Task: estimate the ML-r²SCAN result for C12H14N2O3S (P-1).
Answer: energy spacing of the two uppermost valence bands 0.087 eV

Q: What does ML-r²SCAN give for K3NaMo2O8 (C2/c)?
A: The energy spacing of the two uppermost valence bands is 0.001 eV.

Task: estimate the ML-r2SCAN+rVV10 result for HfDy3Rb3S8 (R-3m).
Answer: energy spacing of the two uppermost valence bands 0.000 eV

Task: estimate the ML-r2SCAN+rVV10 result for Mo3As2Se7Br10 (P-1).
Answer: energy spacing of the two uppermost valence bands 0.010 eV

Task: estimate the ML-r2SCAN+rVV10 result for PbKNaF4 (P-1).
Answer: energy spacing of the two uppermost valence bands 0.133 eV

Q: What does ML-r2SCAN+rVV10 give for SnIrAgS3 (P21/m)?
A: The energy spacing of the two uppermost valence bands is 0.460 eV.

Q: What does ML-r²SCAN give for SnTlKF6 (P-31c)?
A: The energy spacing of the two uppermost valence bands is 0.208 eV.

Task: estimate the ML-r²SCAN result for AlCu4P8 (I41/a).
Answer: energy spacing of the two uppermost valence bands 0.006 eV

Task: estimate the ML-r2SCAN+rVV10 result for Al2NaFrCl8 (R-3).
Answer: energy spacing of the two uppermost valence bands 0.000 eV

Task: estimate the ML-r2SCAN+rVV10 result for Cs2RbAlAs2 (Ibam).
Answer: energy spacing of the two uppermost valence bands 0.326 eV

Q: What does ML-r²SCAN give for YBa2AsO6 (C2/m)?
A: The energy spacing of the two uppermost valence bands is 0.009 eV.

Q: What does ML-r2SCAN+rVV10 give for ZrNa2PoIBr8 (C2/m)?
A: The energy spacing of the two uppermost valence bands is 0.299 eV.

Task: estimate the ML-r²SCAN result for MgSeO4 (P2/c).
Answer: energy spacing of the two uppermost valence bands 0.032 eV

Task: estimate the ML-r²SCAN result for Sc2Ca3O6 (I4/mmm).
Answer: energy spacing of the two uppermost valence bands 0.208 eV

Q: What does ML-r2SCAN+U give for Mo3Ni2O8 (Pmmn)?
A: The energy spacing of the two uppermost valence bands is 0.008 eV.

Task: estimate the ML-r²SCAN result for RbPHO3 (C2/m).
Answer: energy spacing of the two uppermost valence bands 0.010 eV

Task: estimate the ML-r²SCAN result for LiCd4Ge5O15H (P-1).
Answer: energy spacing of the two uppermost valence bands 0.007 eV

Task: estimate the ML-r²SCAN result for TlAsP2S7 (P21/c).
Answer: energy spacing of the two uppermost valence bands 0.000 eV

Q: What does ML-r²SCAN give for WLiSbO6 (Pbcn)?
A: The energy spacing of the two uppermost valence bands is 0.000 eV.

Q: What does ML-r2SCAN+rVV10 give for Lu2CI2 (P-3m1)?
A: The energy spacing of the two uppermost valence bands is 0.000 eV.

Task: estimate the ML-r²SCAN result for Cs2Ac2Ti3O10 (I4/mmm).
Answer: energy spacing of the two uppermost valence bands 0.000 eV

Q: What does ML-r²SCAN give for RaHg3F8 (Cmm2)?
A: The energy spacing of the two uppermost valence bands is 0.006 eV.

Q: What does ML-r2SCAN+rVV10 give for N15H15F3O (P21)?
A: The energy spacing of the two uppermost valence bands is 0.004 eV.

Task: estimate the ML-r²SCAN result for AlCaAgF6 (P-31c).
Answer: energy spacing of the two uppermost valence bands 0.000 eV

Q: What does ML-r²SCAN give for Rb3Co(SN)6 (P21/c)?
A: The energy spacing of the two uppermost valence bands is 0.001 eV.

Q: What does ML-r2SCAN+rVV10 give for SnRb2Cl4F2 (C2/m)?
A: The energy spacing of the two uppermost valence bands is 0.112 eV.

Q: What does ML-r2SCAN+rVV10 give for C11H10N4O3Se2 (P-1)?
A: The energy spacing of the two uppermost valence bands is 0.055 eV.

Q: What does ML-r2SCAN+rVV10 give for PuH2Cl6 (C2/c)?
A: The energy spacing of the two uppermost valence bands is 0.019 eV.

Task: estimate the ML-r²SCAN result for MoGa10Hf2O22 (R-3).
Answer: energy spacing of the two uppermost valence bands 0.003 eV

Q: What does ML-r2SCAN+rVV10 give for GaAgSeS (Cc)?
A: The energy spacing of the two uppermost valence bands is 0.255 eV.

Task: estimate the ML-r²SCAN result for NdBi2AsI2O5 (R3m).
Answer: energy spacing of the two uppermost valence bands 0.140 eV

Q: What does ML-r²SCAN give for BiTaO5 (P-1)?
A: The energy spacing of the two uppermost valence bands is 0.063 eV.